Machine-learning estimates, not calculations

{"compound": "TiRe (100) on top of Zr3Te (100)", "method": "surrogate r2SCAN+rVV10", "W_sep [J/m^2]": 4.4}
{"compound": "I41md NbAs(001) on Immm LiC(011)", "method": "surrogate r2SCAN+rVV10", "remark": "this method failed a lab check: work of separation", "W_sep [J/m^2]": 2.1}
{"compound": "Pt2Si (101) on top of RbHoO2 (0001)", "method": "surrogate r2SCAN+rVV10", "remark": "this method failed a lab check: work of separation", "W_sep [J/m^2]": 0.5}
{"compound": "Ni (001) deposited on CeO2 (110)", "method": "surrogate r2SCAN+rVV10", "remark": "this method failed a lab check: a work of adhesion's change between two substrates", "W_sep [J/m^2]": 1.9}
{"compound": "K (111) on top of SrCl2 (111)", "method": "surrogate r2SCAN+rVV10", "remark": "this method failed a lab check: work of separation", "W_sep [J/m^2]": 0.2}
{"compound": "CuTe (001) on top of SrH2 (100)", "method": "surrogate r2SCAN+rVV10", "remark": "this method failed a lab check: work of separation", "W_sep [J/m^2]": 0.3}
{"compound": "Fm-3m BaF2(110) on Fd-3m ZnRh2O4(110)", "method": "surrogate r2SCAN+rVV10", "W_sep [J/m^2]": 1.4}
{"compound": "Co2MnGa (110) on top of Hf5Ge3 (10-10)", "method": "surrogate r2SCAN+rVV10", "W_sep [J/m^2]": 4.1}